{"compound": "(H3O)Sr(H5O2)Cl5·2H2O", "space_group": "Pc", "method": "ML-r2SCAN and r2SCAN+rVV10", "ε(0)": 6.54}
{"compound": "radium selenide", "space_group": "No. 225", "method": "ML-r2SCAN and r2SCAN+rVV10", "ε(0)": 12.3}